Estimates, from a fitted model

For each compound: ML-estimated forbidden gap [electron-volts]; ML-estimated heat conductivity [W/mK]
K3Sb2Br9, 2.48, 0.407
AsO3Rb, 4.91, 2.18
Cu2CdGe0.6Sn0.4Se4, 1.10, 1.79
K2O21Sc4Se7, 5.02, 1.84
Sn0.3Mg0.7Se [Fm-3m], 1.86, 1.17
Cu4Dy4K2Se9, 1.59, 1.16
Cs0.89Rb0.11SnI3, 1.31, 0.344
As4Ba3Cr, 0.34, 1.28
Ga1.5Sb0.5Te0.3, 0.61, 11.4
BaGe0.3Hf0.7B2O6, 5.47, 2.27
Ga0.1In0.9Sb, 0.24, 5.7
Ni0.9Mn0.1Cl2, 3.27, 3.16
orthorhombic As2Br3Ce5Se9 [No. 57], 1.61, 0.85
Li4Hf3Se13.3O0.7, 1.52, 1.16
Pb0.5Ge0.5Se, 0.79, 0.69
TiCo0.42Ni0.58O3, 2.27, 3.55